Estimated by a model fitted to DFT

| compound | theory | remark | result |
|---|---|---|---|
| Sc2Si2O7 (110)/YOF (0001) interface | surrogate r2SCAN+rVV10 | - | ideal work of separation (W_sep) 1.05 J/m² |
| I4/mcm CuAl2(110) on P63/mmc C(0001) | surrogate r2SCAN+rVV10 | - | ideal work of separation (W_sep) 0.4 J/m² |
| Pt (100)/Al (110) interface | surrogate r2SCAN+rVV10 | - | ideal work of separation (W_sep) 5.46 J/m² |
| RuO2 (100)/PtSi (100) interface | surrogate r2SCAN+rVV10 | - | ideal work of separation (W_sep) 2.34 J/m² |
| MgO (100)/InTaO4 (110) interface | surrogate r2SCAN+rVV10 | - | ideal work of separation (W_sep) 1.08 J/m² |
| Fd-3m YNi2(100) on R-3 BaSnF6(10-10) | surrogate r2SCAN+rVV10 | this method failed a lab check: work of separation | ideal work of separation (W_sep) 3.51 J/m² |
| NiTe2 (0001)/PdTe (10-10) interface | surrogate r2SCAN+rVV10 | - | ideal work of separation (W_sep) 0.48 J/m² |
| TiW (111) [bcc (111)]/Ge (111) interface | surrogate r2SCAN+rVV10 | this method failed a lab check: work of separation | ideal work of separation (W_sep) 3.81 J/m² |
| P63/mmc Ta2GaC(0001) on Fdd2 PtF4(010) | surrogate r2SCAN+rVV10 | this method failed a lab check: work of separation | ideal work of separation (W_sep) 6.15 J/m² |
| NbPd3 (112)/TiAl3 (101) interface | surrogate r2SCAN+rVV10 | - | ideal work of separation (W_sep) 3.8 J/m² |
| Sc2C (01-11)/Ta2C (10-10) interface | surrogate r2SCAN+rVV10 | - | ideal work of separation (W_sep) 4.15 J/m² |
| YAg (100)/AgInO2 (01-12) interface | surrogate r2SCAN+rVV10 | this method failed a lab check: work of separation | ideal work of separation (W_sep) 4.17 J/m² |
| Ti3AlC (100)/YSb (100) interface | surrogate r2SCAN+rVV10 | - | ideal work of separation (W_sep) 1.63 J/m² |
| TiSi2 (001) [Cmcm]/Al2TiO5 (011) interface | surrogate r2SCAN+rVV10 | this method failed a lab check: work of separation | ideal work of separation (W_sep) 0.84 J/m² |
| LaMg3 (111)/B6O (0001) interface | surrogate r2SCAN+rVV10 | this method failed a lab check: work of separation | ideal work of separation (W_sep) 3.77 J/m² |
| NiSb (10-10)/Ar (110) interface | surrogate r2SCAN+rVV10 | this method failed a lab check: work of separation | ideal work of separation (W_sep) 0.12 J/m² |
| Hf2Ge (101)/ZnO (10-10) interface | surrogate r2SCAN+rVV10 | this method failed a lab check: work of separation | ideal work of separation (W_sep) 2.29 J/m² |
| Ta5Si3 (110)/Al (111) interface | surrogate r2SCAN+rVV10 | - | ideal work of separation (W_sep) 3.51 J/m² |
| TiP2S6 (100)/Cu2ZnSnS4 (100) interface | surrogate r2SCAN+rVV10 | - | ideal work of separation (W_sep) 0.62 J/m² |
| Mg (0001)/B13C2 (0001) interface | surrogate r2SCAN+rVV10 | - | ideal work of separation (W_sep) 2.53 J/m² |
| ZrC (100)/Ar (100) interface | surrogate r2SCAN+rVV10 | this method failed a lab check: work of separation | ideal work of separation (W_sep) 0.19 J/m² |
| YbHg (110)/Cs2TeCl6 (110) interface | surrogate r2SCAN+rVV10 | this method failed a lab check: work of separation | ideal work of separation (W_sep) 1.44 J/m² |
| YRh2 (100)/Na3AgO2 (001) interface | surrogate r2SCAN+rVV10 | this method failed a lab check: work of separation | ideal work of separation (W_sep) 2.13 J/m² |
| ScF3 (100)/KN3 (112) interface | surrogate r2SCAN+rVV10 | - | ideal work of separation (W_sep) 0.88 J/m² |
| Co2MnSi (111)/V3Si (100) interface | surrogate r2SCAN+rVV10 | - | ideal work of separation (W_sep) 4.9 J/m² |
| Co2AlSi2 (0001)/Ti3O (0001) interface | surrogate r2SCAN+rVV10 | - | ideal work of separation (W_sep) 4.43 J/m² |
| ZrRh3 (100)/CaAg (001) interface | surrogate r2SCAN+rVV10 | - | ideal work of separation (W_sep) 2.96 J/m² |
| interface between La (111) and corundum-type Al2O3 (11−20) | surrogate r2SCAN+rVV10 | this method failed a lab check: a work of adhesion's change between two substrates | separation work 1.62 J/m² |
| Co2Si (100)/HfS3 (001) interface | surrogate r2SCAN+rVV10 | this method failed a lab check: work of separation | ideal work of separation (W_sep) 2.04 J/m² |
| Ru5Si3 (110)/Nb (110) interface | surrogate r2SCAN+rVV10 | - | ideal work of separation (W_sep) 4.88 J/m² |
| TaIrTe4 (001)/RbN3 (100) interface | surrogate r2SCAN+rVV10 | this method failed a lab check: work of separation | ideal work of separation (W_sep) 0.26 J/m² |
| TbTe (100)/MgAg (100) interface | surrogate r2SCAN+rVV10 | - | ideal work of separation (W_sep) 1.05 J/m² |